Compound & Symmetry & Case & Method & Remark & Transition level above valence band (+1/0) [eV] \\
\hline
PtSi$_{3}$As$_{2}$ & P1, No. 1 & H interstitial & ML-DD-RSH-CAM & further charges may be stable & 0.62 \\